Calculated results with some random noise added

BAs, Se_As bound to a nearest-neighbour As vacancy in the 0 charge state, zinc-blende by approximate r2SCAN (remark: In r2SCAN the search met a form with two or more host atoms on other elements' sites, 4.9 eV under the path's top; The r2SCAN search in 64 sites also met a path whose top is at only about 6.1 eV; The program warned of unstable_filling at the lowest form or on the highest hop, so an electronic state may not be the lowest; At the highest saddle the closed shell isn't the lowest electronic state) => migration enthalpy (in all three dimensions) 6.43 eV
fcc Cu, substitutional Pd on the Cu sublattice diffusing with a Cu vacancy by approximate r2SCAN => hopping barrier for long-range diffusion (in all three dimensions) 1.23 eV
Si in Fd-3m, Hf interstitial [0], diamond-cubic, unpaired electrons: 2 by approximate r2SCAN (remark: If the spin changes on the way, to 0 unpaired electrons, the barrier in HSE06 could be as low as 2.17 eV) => migration barrier (in all three dimensions) 2.39 eV
wurtzite AlN, O_N-V_N pair in the +2 charge state by approximate r2SCAN (remark: The guest and the vacancy have formal charges of one sign, so they may repel, and be kept together only by the definition) => migration barrier (within the (0 0 1) plane) 4.09 eV
cubic BN, +2 state of O_N with a neighbouring V_N by approximate r2SCAN (remark: The guest and the vacancy have formal charges of one sign, so they may repel, and be kept together only by the definition) => hopping barrier for long-range diffusion (in all three dimensions) 7.07 eV
W in Im-3m, W-site Ru with an adjacent W vacancy, bcc by approximate r2SCAN => migration enthalpy (in all three dimensions) 2.18 eV
rutile GeO2, N(i), q = -1 by approximate r2SCAN => rate-limiting migration barrier (in all three dimensions) 2.16 eV
Al2O3 in R-3c, La atom at an interstitial site [+3], corundum by approximate HSE06 (remark: r2SCAN's barrier changed by -0.49 eV from the smaller supercell to the larger, so it may not be converged in the cell's size; In r2SCAN a form with the displaced host atom further from the guest, or the host further rearranged, lies up to 0.6 eV below the lowest compact form) => hopping barrier for long-range diffusion (in all three dimensions) 3.93 eV
La2O3, Mn on interstitial sites with charge +2, hexagonal, unpaired electrons: 5 by approximate HSE06 (remark: The lowest form's or the saddle's largest moves, in the smaller cell and then in HSE06, add up to over 0.8 Å, so HSE06's value is less sure) => migration barrier (within the (0 0 1) plane) 1.23 eV
GaAs in F-43m, interstitial Al diffusion, zinc-blende, charge +1 by approximate HSE06 => migration energy (in all three dimensions) 0.91 eV
β-Ga2O3, substitutional Sc on the Ga sublattice diffusing with a Ga vacancy [-3] by approximate HSE06 (remark: r2SCAN's barrier changed by -0.47 eV from the smaller supercell to the larger, so it may not be converged in the cell's size) => migration barrier (along [0 1 0]) 1.82 eV
ZnO in P63mc, diffusing Pd interstitials in charge state +1, wurtzite, unpaired electrons: 1 by approximate r2SCAN => migration energy (within the (0 0 1) plane) 0.29 eV
SiGe in F-43m, Zr migration by the interstitial mechanism, ordered zinc-blende, charge 0, unpaired electrons: 2 by approximate r2SCAN => migration barrier (in all three dimensions) 1.7 eV
Si3N4, -2 state of O in interstitial configuration, β-phase by approximate r2SCAN => migration barrier (along [0 0 1]) 0.75 eV
bcc Nb, Ru substituting Nb and migrating via a Nb vacancy by approximate r2SCAN => migration enthalpy (in all three dimensions) 1.7 eV